Estimated by a model fitted to DFT

P42/mnm Ti2N(110) on P-421m BaSe3(100)
functional: ML-predicted r2SCAN+rVV10
remark: this method failed a lab check: work of separation
ideal work of separation (W_sep): 4.4 J/m²

Ca(111)/GaN(10−10)
functional: ML-predicted r2SCAN+rVV10
remark: this method failed its lab check
separation work: 2 J/m²

tetragonal Pa(101)/orthorhombic AgCuS(001) interface
functional: ML-predicted r2SCAN+rVV10
remark: this method failed a lab check: work of separation
ideal work of separation (W_sep): 3.4 J/m²

tetragonal TiGa3(101)/tetragonal W5Si3(110) interface
functional: ML-predicted r2SCAN+rVV10
ideal work of separation (W_sep): 3.8 J/m²

tetragonal Pd4Se(100)/orthorhombic LaFeO3(100) interface
functional: ML-predicted r2SCAN+rVV10
remark: this method failed a lab check: work of separation
ideal work of separation (W_sep): 1.5 J/m²

TiSi2(010) [Fddd]/cubic CdS(100) interface
functional: ML-predicted r2SCAN+rVV10
remark: this method failed a lab check: work of separation
ideal work of separation (W_sep): 1.4 J/m²

Rh(111) on SnO2(100) (rutile structure)
functional: ML-predicted r2SCAN+rVV10
remark: this method failed a lab check: a work of adhesion's change between two substrates
separation work: 1.7 J/m²

tetragonal Mo2N(101)/orthorhombic BiNbO4(010) interface
functional: ML-predicted r2SCAN+rVV10
remark: this method failed a lab check: work of separation
ideal work of separation (W_sep): 2.4 J/m²

cubic Mo(100)/cubic Al(111) interface
functional: ML-predicted r2SCAN+rVV10
ideal work of separation (W_sep): 4.5 J/m²

hexagonal ZrB2(10-11)/cubic LuPd(100) interface
functional: ML-predicted r2SCAN+rVV10
ideal work of separation (W_sep): 3 J/m²

cubic LaPb3(110)/cubic C(110) interface
functional: ML-predicted r2SCAN+rVV10
remark: this method failed a lab check: work of separation
ideal work of separation (W_sep): 2.5 J/m²

rhombohedral Y2C(0001)/tetragonal In(101) interface
functional: ML-predicted r2SCAN+rVV10
ideal work of separation (W_sep): 2.2 J/m²

cubic LaPt2(110)/orthorhombic YF3(010) interface
functional: ML-predicted r2SCAN+rVV10
remark: this method failed a lab check: work of separation
ideal work of separation (W_sep): 0.9 J/m²

I-42m V3S(110) on Pnnm RuSb2(101)
functional: ML-predicted r2SCAN+rVV10
remark: this method failed a lab check: work of separation
ideal work of separation (W_sep): 2.4 J/m²

tetragonal Zr9S2(001)/cubic Pd(100) interface
functional: ML-predicted r2SCAN+rVV10
ideal work of separation (W_sep): 5.1 J/m²

hexagonal WS2(0001)/trigonal HfS2(0001) interface
functional: ML-predicted r2SCAN+rVV10
ideal work of separation (W_sep): 0.3 J/m²

Imm2 Cu2GeTe3(010) on Fm-3m ZrN(100)
functional: ML-predicted r2SCAN+rVV10
ideal work of separation (W_sep): 1 J/m²

cubic TiRu(110)/cubic Na3OCl(100) interface
functional: ML-predicted r2SCAN+rVV10
remark: this method failed a lab check: work of separation
ideal work of separation (W_sep): 2 J/m²

tetragonal TiGa3(112)/hexagonal AlN(11-20) interface
functional: ML-predicted r2SCAN+rVV10
remark: this method failed a lab check: work of separation
ideal work of separation (W_sep): 2.1 J/m²

monoclinic MoTe2(001)/orthorhombic Pt2Ge3(100) interface
functional: ML-predicted r2SCAN+rVV10
ideal work of separation (W_sep): 1.5 J/m²

hexagonal Zr3Al3C5(0001)/cubic Ac(111) interface
functional: ML-predicted r2SCAN+rVV10
ideal work of separation (W_sep): 2.3 J/m²

monoclinic CoGe(110)/cubic YN(100) interface
functional: ML-predicted r2SCAN+rVV10
remark: this method failed a lab check: work of separation
ideal work of separation (W_sep): 1.6 J/m²

tetragonal Hf5Te4(110)/cubic LaRh2(110) interface
functional: ML-predicted r2SCAN+rVV10
ideal work of separation (W_sep): 2.5 J/m²

cubic TiTc(100)/cubic BaSe(100) interface
functional: ML-predicted r2SCAN+rVV10
remark: this method failed a lab check: work of separation
ideal work of separation (W_sep): 1.3 J/m²

cubic GaAs(100)/tetragonal Cu2CdSnS4(001) interface
functional: ML-predicted r2SCAN+rVV10
ideal work of separation (W_sep): 0.9 J/m²

cubic AuZn(110)/orthorhombic TiB(001) interface
functional: ML-predicted r2SCAN+rVV10
ideal work of separation (W_sep): 3.1 J/m²

C2/m Ta2Te3(20-1) on Pm-3m ThTe(111)
functional: ML-predicted r2SCAN+rVV10
ideal work of separation (W_sep): 1.5 J/m²

Y(0001)/MoSi2(001)
functional: ML-predicted r2SCAN+rVV10
remark: this method has passed no lab check, and failed one on pairs that react
separation work: 3.8 J/m²

P4/nmm WO3(001) on I41/a SrZnF4(001)
functional: ML-predicted r2SCAN+rVV10
ideal work of separation (W_sep): 0.6 J/m²

Pmmn CuTe(001) on Fd-3m LaNi2(111)
functional: ML-predicted r2SCAN+rVV10
ideal work of separation (W_sep): 1.6 J/m²

tetragonal Sn(100)/rhombohedral AlF3(10-11) interface
functional: ML-predicted r2SCAN+rVV10
remark: this method failed a lab check: work of separation
ideal work of separation (W_sep): 0.3 J/m²

cubic CsPbF3(100)/tetragonal ZrO2(001) interface
functional: ML-predicted r2SCAN+rVV10
ideal work of separation (W_sep): 0.7 J/m²